Estimates, from a fitted model

For each compound: ML-estimated volume per atom [Å³]; ML-estimated Debye characteristic temperature [K]; ML-estimated bulk modulus B [GPa]; ML-estimated highest phonon frequency [cm-1]
triclinic C9H4N2STe (P-1) is 13.11, 227, 13, 3247
Be2K2H4NF7 is 11.78, 339, 22, 2241
Nd2LiSb2Ge4 is 22.6, 258, 64, 281
monoclinic ZrOF2 (P21) is 12.34, 456, 90, 718
Tb2Ga2Sb is 23.2, 269, 74, 217
Fe4Na2Sr3F20 is 13.76, 348, 54, 603
OFeC is 10.21, 531, 130, 1132
K2PtTe2 is 32.2, 159, 27, 186
KAuCl4O12 is 15.61, 204, 16, 1121
C12H8F2FeO4S8 is 14.31, 246, 11, 3189
Na6Br3N is 24.2, 254, 24, 422
Zn2BaNaF7 is 13.29, 333, 60, 554
C14H14I6Ti is 15.96, 179, 10, 3313
Ga0.95Al0.05Sb is 28.5, 272, 56, 293
Fe2H4I2F5 is 15.32, 229, 25, 1871
Na2Fe8Si2B5 is 10.79, 534, 150, 695